Machine-learning estimates, not calculations

Q: What does ML-HSE06 give for interstitial H directly beside Sb on the C sublattice in 4H-SiC (remark: shallow levels aren't counted)?
A: The (+2/0) level measured from the valence band maximum is 1.29 eV.

Task: estimate the estimated HSE06 result for the K_i defect adjacent to Mg on the Ga sublattice in zinc-blende GaAs [F-43m].
Answer: binding energy at E_F = mid-gap 0.42 eV

Q: What does estimated HSE06 give for a complex of Nb substituting for Zr and a Cu_i interstitial in m-ZrO2?
A: The energy lowering upon pairing, Nb_Zr(+1) + Cu_i(+1) → Nb_Zr–Cu_i(+2) is 0.05 eV.

Task: estimate the surrogate HSE06 result for an Ag_B substitution paired with nitrogen substituting for boron in bulk hexagonal BN (remark: shallow levels aren't counted).
Answer: (-1/-2) level measured from the valence band maximum 4.1 eV

Q: What does estimated HSE06 give for interstitial sodium beside a lithium interstitial in α-quartz SiO2?
A: The binding energy of the 0 complex is 2.18 eV.

Task: estimate the surrogate HSE06 result for a complex of a Cd_Sn substitution and a H_i interstitial in rutile SnO2.
Answer: binding energy of the 0 complex 1.05 eV

Task: estimate the surrogate HSE06 result for Br on O's site next to W on Hf's site in polar orthorhombic HfO2 [Pca21] (remark: shallow levels aren't counted).
Answer: transition level for +3/+2 relative to the VBM 2.8 eV

Q: What does ML-estimated HSE06 give for Sn on Si's site next to a vacancy of Si in zircon, ZrSiO4?
A: The binding energy (attraction positive) for Sn_Si(0) + v_Si(-4) → Sn_Si–v_Si(-4) is 0.26 eV.

Q: What does surrogate HSE06 give for the P_N-Re_Si pair in β-Si3N4 (remark: shallow levels aren't counted)?
A: The thermodynamic +3/+2 level above the valence band is 0.07 eV.

Task: estimate the ML-estimated r2SCAN result for the Pt interstitial with charge +2 in MgO [Fm-3m] (rock-salt).
Answer: hopping barrier for long-range diffusion 1.2 eV

Task: estimate the estimated HSE06 result for a complex of Sc at a Zn site and Si substituting for O in wurtzite ZnO [P63mc].
Answer: binding energy (positive if they attract) (Fermi level at mid-gap) 0.03 eV

Q: What does ML-r2SCAN give for Mn atom at an interstitial site in charge state +2 in HfSiO4 (zircon-type)?
A: The hopping barrier for long-range diffusion is 0.45 eV.